Task: estimate the ML-HSE06 result for CaSrZnF6 (space group No. 163).
Answer: clamped-ion polarisability 8.5 Å³ per formula unit

Task: estimate the ML-HSE06 result for NaPrW2O8 (space group No. 49).
Answer: clamped-ion polarisability 17.8 Å³ per formula unit

Q: What does ML-HSE06 give for CeY4Ti2In2O15 (space group No. 2)?
A: The clamped-ion polarisability is 37.2 Å³ per formula unit.

Task: estimate the ML-HSE06 result for C9H10Br2O (space group P-1).
Answer: clamped-ion polarisability 22.0 Å³ per formula unit

Task: estimate the ML-HSE06 result for Sr7CuSi4O16 (space group No. 2).
Answer: clamped-ion polarisability 37.8 Å³ per formula unit

Task: estimate the ML-HSE06 result for Tl3Ga5Te3S6 (space group C2/c).
Answer: clamped-ion polarisability 66.0 Å³ per formula unit

Q: What does ML-r²SCAN give for Hg2GeSiN4 (space group No. 198)?
A: The clamped-ion polarisability is 15.8 Å³ per formula unit.

Task: estimate the ML-r2SCAN+U and HSE06 result for NiBeO3 (space group No. 2).
Answer: clamped-ion polarisability 6.27 Å³ per formula unit

Task: estimate the ML-r2SCAN and r2SCAN+rVV10 result for Rb2ThTe3 (space group No. 12).
Answer: clamped-ion polarisability 36.1 Å³ per formula unit

Q: What does ML-r²SCAN give for Sr5Tm8Zn4O21 (space group I4/m)?
A: The clamped-ion polarisability is 55.9 Å³ per formula unit.

Task: estimate the ML-r2SCAN+U+rVV10 and HSE06 result for NaNiI3 (space group No. 194).
Answer: clamped-ion polarisability 19.8 Å³ per formula unit

Q: What does ML-r2SCAN+rVV10 and HSE06 give for Al2SnBr8 (space group No. 12)?
A: The clamped-ion polarisability is 36.6 Å³ per formula unit.

Task: estimate the ML-HSE06 result for Ba2Mg7Ge9Pt2O28 (space group No. 2).
Answer: clamped-ion polarisability 49.4 Å³ per formula unit

Task: estimate the ML-HSE06 result for Si4Te2As7PS14 (space group No. 5).
Answer: clamped-ion polarisability 85 Å³ per formula unit

Q: What does ML-r2SCAN and r2SCAN+rVV10 give for C10Br24CdF2P4S2 (space group P-1)?
A: The clamped-ion polarisability is 71 Å³ per formula unit.

Q: What does ML-HSE06 give for MnAl2SeTe3 (space group No. 1)?
A: The clamped-ion polarisability is 32.2 Å³ per formula unit.